Rough figures, taken from calculations and perturbed at random.

Entry for P63/mmc Pt2B(0001) on Fm-3m MgS(100) (remark: this method failed a lab check: work of separation): approximate r2SCAN+rVV10 work of separation W_sep = 1.33 J/m2.
Method: approximate r2SCAN+rVV10; property: work of separation W_sep; structure: CuAu(101) bonded to NbC(001); value: 2.0 J/m2.
The approximate r2SCAN+rVV10 functional places the work of separation W_sep for hexagonal AlN(11-20) on an orthorhombic BiVO4(010) substrate at about 2.3 J/m2.
Within the approximate r2SCAN+rVV10 approximation, the work of separation W_sep for Tl(0001) bonded to AlF3(11−20) (remark: this method failed a lab check: a work of adhesion's change between two substrates) takes the value 0.4 J/m2.
Turning to trigonal Ta2C(0001) on a hexagonal Mo2GaC(0001) substrate, the approximate r2SCAN+rVV10 work of separation W_sep amounts to about 6.89 J/m2.
Note that the approximate r2SCAN+rVV10 work of separation W_sep for Fd-3m HfW2(111) on P63/mmc Ru(0001) is about 6.51 J/m2.
Evaluating the work of separation W_sep for cubic YH2(111) on a hexagonal PtSb(10-10) substrate with approximate r2SCAN+rVV10 gives about 1.57 J/m2.
When orthorhombic CuTe(001) on a cubic C(100) substrate (remark: this method failed a lab check: work of separation) is treated with approximate r2SCAN+rVV10, the work of separation W_sep is 0.56 J/m2.
Density functional theory with approximate r2SCAN+rVV10 puts the work of separation W_sep for Rh(001) bonded to MgGa2O4(001) (remark: this method failed a lab check: a work of adhesion's change between two substrates) at 1.14 J/m2.
The value we adopt for the approximate r2SCAN+rVV10 work of separation W_sep of Pm-3m RuAl(100) on F-43m ThNiSn(100) (remark: this method failed a lab check: work of separation) is about 4.4 J/m2.
In this work, the work of separation W_sep for rhombohedral CaCN2(01-12) on a tetragonal CuInSe2(103) substrate at the approximate r2SCAN+rVV10 level is about 0.45 J/m2.
Q: What is the approximate r2SCAN+rVV10 work of separation W_sep for orthorhombic NaAlF4(010) on a cubic GeTe(110) substrate? A: 0.79 J/m2.
Next is P42/m PdS(110) on Pm-3m TlCl(110), where approximate r2SCAN+rVV10 puts the work of separation W_sep at 0.55 J/m2.
At the approximate r2SCAN+rVV10 level, the work of separation W_sep for hexagonal Pt2B(0001) on a tetragonal CuGaS2(101) substrate (remark: this method failed a lab check: work of separation) is about 2.19 J/m2.
